At the ML-r²SCAN+U level, Tl4V7AuSe16 (space group Cm) shows a shear modulus of 13.7 GPa. At the ML-r²SCAN+rVV10 level, the cubic MgAl2O4 (110)/rhombohedral LaCuO2 (01-12) interface (remark: this method failed a lab check) shows a work of separation of 1.45 J/m². According to ML-r²SCAN+D3, amorphous silicon-tellurium-selenium (17 at.% Si, 30 at.% Te and 53 at.% Se) (remark: a learned potential made the glass) has a formation energy of -0.14 eV/atom. According to ML-r²SCAN+rVV10, K(110) on PtSi(210) (MnP structure) (remark: this method failed a lab check) has a work of separation of 1.43 J/m². At the ML-DD-RSH-CAM level, tantalum replacing strontium (Ta_Sr) in SrMgP3O2N5 (space group P21/c) (remark: further charges may be stable) shows a transition level above valence band (0/-1) of 5.55 eV. At the ML-r²SCAN level, SrAu9Sb2 (space group R-3m) shows an estimated band gap of 0.00 eV. At the ML-r²SCAN level, amorphous SiO2/HfO2 with a mixed-oxide dipole layer (75% V, 25% Y) (remark: a learned potential made the glass; this method failed a lab check; the HfO2 is largely crystalline) shows a threshold shift of -0.224 V. At the ML-r²SCAN level, the (101) surface of Y2TiN2 (space group I4/mmm) shows a work function of 2.90 eV.